{"formula": "CoPd2Zn5", "sg": "I4/mmm", "xc": "ML-r2SCAN", "interband ε_2 at 0.75 eV": 44.3}
{"formula": "YPtGa4", "sg": "Cmcm", "xc": "ML-r2SCAN", "interband ε_2 at 0.75 eV": 52}